Output of a DFT surrogate (not calculations).

InTaC2 [Fmm2] / ML-r2SCAN / D_calc: 9.7 g/cm³